Machine-learning estimates, not calculations

[ML-HSE06] rutile TiO2 (P42/mnm), vacancy-assisted diffusion of substitutional iodine on oxygen sites, charge state +3: migration barrier = 2.22 eV
[surrogate r2SCAN] 4H-SiC (P63mc), vacancy-assisted diffusion of substitutional oxygen on carbon sites, charge state +1: migration barrier = 3.81 eV
[ML-r2SCAN] bcc Ta (Im-3m), vacancy-assisted diffusion of substitutional strontium on tantalum sites: migration barrier = 1.25 eV
[estimated r2SCAN] fluorite-type CaF2 (Fm-3m), vacancy-assisted diffusion of substitutional nitrogen on fluorine sites, charge state -1: migration barrier = 1.51 eV
[surrogate HSE06] polar orthorhombic HfO2 (Pca21), interstitial bismuth (Bi_i) diffusion, charge state +5: migration barrier = 2.59 eV